* fcc elemental silver, dilute Al impurity: ML-r2SCAN heat of solution from its element -0.2 eV
* manganese metal (space group P6<sub>3</sub>/mmc), dilute Ta impurity: ML-r2SCAN heat of solution from its element 0.0 eV